Approximate values: calculated results with some random noise added.

The approximate HSE06 result for the transition level ε(4+/3+) measured down from the CBM of a substitutional C impurity at the O site (CO) in monoclinic HfO₂ (No. 14) is 3.0 eV.
Note on a substitutional S impurity at the N site (SN) in AlN (remark: at or just beyond a band edge in HSE06): transition level ε(0/-) measured down from the CBM with approximate HSE06 is 0.27 eV.
Entry for Al on Sn's site next to Zn on Sn's site in rutile SnO2 (P42/mnm): approximate HSE06 transition level ε(2-/3-) measured down from the CBM = 1.0 eV.
Property: transition level ε(0/-) measured down from the CBM; system: a vacancy of In next to a vacancy of O in InGaZnO4 (P2/m, an ordered alloy); approximate HSE06 value: 1.85 eV.
Checked the approximate HSE06 transition level ε(-/2-) measured down from the CBM for a substitutional Sr impurity at the La site next to a substitutional N impurity at the O site (SrLa–NO) in rhombohedral LaAlO₃ (No. 167) and got about 3.4 eV.
Applied to Ga at a substitutional site next to Al at a substitutional site (GaSi–AlSi) in Si, approximate HSE06 gives the transition level ε(-/2-) measured down from the CBM as about -0.03 eV.
Q: What is the approximate HSE06 transition level ε(0/-) measured down from the CBM for Ga on Al's site next to Ti on Al's site in wurtzite AlN (P63mc)? A: about 0.65 eV.
When a substitutional Ge impurity at the Ga site next to a substitutional Ge impurity at the Ga site (GeGa–GeGa) in β-Ga₂O₃ (remark: at or just beyond a band edge in HSE06) is treated with approximate PBE0, the transition level ε(2+/0) measured down from the CBM is about 0.39 eV.
The approximate HSE06 prediction for the transition level ε(+/0) measured down from the CBM of a substitutional F impurity at the O site next to a substitutional B impurity at the Mg site (FO–BMg) in MgO (remark: B_Mg–F_O can rearrange into a lower defect) is about 0.80 eV.
According to approximate HSE06, the transition level ε(0/2-) measured down from the CBM for a substitutional Ti impurity at the Hf site next to a substitutional Sr impurity at the Hf site (TiHf–SrHf) in monoclinic HfO₂ (No. 14) (remark: the host may rearrange around Sr_Hf–Ti_Hf(0)) equals about 4.05 eV.
The approximate HSE06 transition level ε(+/0) measured down from the CBM for a substitutional Zr impurity at the Hf site next to a substitutional La impurity at the Hf site (ZrHf–LaHf) in o-HfO₂ (No. 29) (remark: the host may rearrange around La_Hf–Zr_Hf(+1)) is 5.6 eV.
For the Li interstitial next to a substitutional Y impurity at the Hf site (Liᵢ–Y_Hf) in monoclinic HfO₂ (No. 14) (remark: some electrons of Y_Hf–Li_i(-2) may be the host's own), the transition level ε(0/2-) measured down from the CBM at the approximate HSE06 level of theory is -0.04 eV.
With exchange and correlation described by approximate HSE06, the transition level ε(-/2-) measured down from the CBM for the H interstitial next to a missing W atom (Hᵢ–v_W) in 2H-WS₂ (No. 194) is 0.75 eV.
With exchange and correlation described by approximate HSE06, the transition level ε(+/3-) measured down from the CBM for Nb on Hf's site next to a vacancy of Hf in monoclinic HfO2 (P21/c) (remark: the host may rearrange around Nb_Hf–v_Hf(+1); Nb_Hf–v_Hf can rearrange into a lower defect) is 3.50 eV.
Note that the approximate HSE06 transition level ε(3+/+) measured down from the CBM for S on O's site next to Ta on Hf's site in monoclinic HfO2 (P21/c) (remark: a level of S_O–Ta_Hf may be missing) is 4.2 eV.
